Tc3K2S6 [C2/c], Tc interstitial, growth conditions most conducive to defect formation; ML-r²SCAN with HSE06 band edges (remark: further charges may be stable); formation energy with Fermi level in mid gap 2.81 eV
FeTe2 [Pnnm], Ni incorporated on the Fe sublattice; an ML model of the study of a defect (r²SCAN, against HSE06's band edges) (remark: further charges may be stable); defect's formation energy in mid-gap, under the growth that favours it 0.37 eV
WAl6O12 [R-3], H interstitial; an ML model of the study of a defect (r²SCAN, against HSE06's band edges) (remark: further charges may be stable); defect's formation energy in mid-gap, under the growth that favours it 0.15 eV
ordered GeSe0.875S0.125 [P-1], F incorporated on the S sublattice, growth conditions most conducive to defect formation; ML-r²SCAN+rVV10 with HSE06 band edges (remark: further charges may be stable); formation energy with Fermi level in mid gap 1.37 eV
In2Be3Sr9P16 [Pmm2], P interstitial, growth conditions most conducive to defect formation; ML-r²SCAN+rVV10 with HSE06 band edges (remark: further charges may be stable); formation energy with Fermi level in mid gap 1.33 eV
Sn3In4O12 [P-1], Fe interstitial; an ML model of the study of a defect (r²SCAN, against HSE06's band edges) (remark: further charges may be stable); defect's formation energy in mid-gap, under the growth that favours it -1.52 eV
HgZn3Te4 [P-43m], O on Te's site, in the growth that favours it most; ML-r²SCAN+rVV10 with HSE06 band edges (remark: further charges may be stable); formation energy with Fermi level in mid gap 1.54 eV
Pt2BaS3 [P41212], Dy incorporated on the Ba sublattice, growth conditions most conducive to defect formation; ML-r²SCAN with HSE06 band edges (remark: further charges may be stable); formation energy with Fermi level in mid gap 1.97 eV
Rb2CdCl4 [I4/mmm], Cu on Cd's site, in the growth that favours it most; ML-r²SCAN+rVV10 with HSE06 band edges (remark: further charges may be stable); formation energy with Fermi level in mid gap 0.25 eV
InSb [F-43m], In interstitial, growth conditions most conducive to defect formation; ML-r²SCAN+rVV10 with HSE06 band edges (remark: further charges may be stable); formation energy with Fermi level in mid gap 1.19 eV
CdAg2SiTe2Se2 [C2], In incorporated on the Cd sublattice, growth conditions most conducive to defect formation; ML-r²SCAN+rVV10 with HSE06 band edges (remark: further charges may be stable); formation energy with Fermi level in mid gap 0.48 eV
CaTlB5O10 [P21/c], O vacancy, growth conditions most conducive to defect formation; ML-r²SCAN with HSE06 band edges (remark: further charges may be stable); formation energy with Fermi level in mid gap 1.84 eV
Mg2Ge3O8 [P63mc], O vacancy, growth conditions most conducive to defect formation; ML-r²SCAN with HSE06 band edges (remark: further charges may be stable); formation energy with Fermi level in mid gap 1.12 eV
Pd3Rb2Se4 [Fddd], Pd interstitial, growth conditions most conducive to defect formation; ML-r²SCAN+rVV10 with HSE06 band edges (remark: further charges may be stable); formation energy with Fermi level in mid gap 0.81 eV
InScNa2S4 [R-3m], Mg incorporated on the Na sublattice, growth conditions most conducive to defect formation; ML-r²SCAN+rVV10 with HSE06 band edges (remark: further charges may be stable); formation energy with Fermi level in mid gap -0.15 eV
V2RaO6 [C222], Ra vacancy, growth conditions most conducive to defect formation; ML-r²SCAN with HSE06 band edges (remark: further charges may be stable); formation energy with Fermi level in mid gap 2.37 eV